Machine-learning estimates, not calculations

estimated HSE06 predicts that a complex of silicon substituting for germanium and a Cl_i interstitial in α-quartz GeO2 (P3121) has a neutral binding energy of 0.21 eV.
ML-predicted HSE06 predicts that a Lu atom occupying a Hf site next to an O vacancy in HfO2 (Pca21) has a stabilization energy of the pair in Lu_Hf(-1) + v_O(0) → Lu_Hf–v_O(-1) of 0.03 eV.
ML-predicted HSE06 predicts that a nearest-neighbor pair of barium on the gallium site and substitutional aluminum on the gallium sublattice in monoclinic Ga2O3 has a Fermi-level-dependent binding energy at the host's own trapped hole's level of 0.23 eV.
surrogate HSE06 gives B substituting for Si adjacent to S on the Si sublattice in silicon a binding energy evaluated at mid-gap of 0.77 eV.
surrogate HSE06 predicts that P replacing a Ga atom paired with interstitial Be in wurtzite GaN has a reaction energy gain for P_Ga(0) + Be_i(+2) → P_Ga–Be_i(+2) of 1.14 eV.
ML-estimated HSE06 gives a single Cu atom replacing Zr as a nearest neighbour of Be on the Zr sublattice in HfZrO4 (Pc) (an ordered alloy) a E_B (neutral) of 1.58 eV.
ML-predicted HSE06 predicts that a complex of an interstitial vanadium atom and a Ba-on-Al substitution in zinc-blende AlAs (F$\bar{4}$3m) has a binding energy (positive if they attract) (between neutral defects) of 1.77 eV.
ML-estimated HSE06 gives the Cl_i defect next to an extra F atom between lattice sites in zinc-blende InP a binding energy of the neutral pair of 1.53 eV.
surrogate HSE06 gives the Be_Sc-Re_Sc pair in cubic Sc2O3 (Ia-3) a charge-conserving binding energy for Be_Sc(-1) + Re_Sc(+3) → Be_Sc–Re_Sc(+2) of 1.27 eV.
ML-HSE06 gives substitutional Ta on the Al sublattice paired with a W_Al substitution in α-Al2O3 a charge-neutral pair binding energy of 1.42 eV.
ML-predicted HSE06 gives one F atom in an interstitial position paired with Ge on the C sublattice at nearest-neighbour distance in 4H-SiC a binding energy (positive if they attract) (Ge_C(0) + F_i(+1) → Ge_C–F_i(+1)) of 0.47 eV.
ML-predicted HSE06 gives the Al_Ga-Be_i pair in CuAu-type InGaAs2 (an ordered alloy) a defect-pair binding energy for Al_Ga(0) + Be_i(+2) → Al_Ga–Be_i(+2) of -0.02 eV.